Values estimated by a neural network (not simulated directly):

Calculations on BaCu$_4$Te$_4$ [Pm$\bar{3}$m, no. 221] with ML-r2SCAN yield a predicted band gap of 0.00 eV.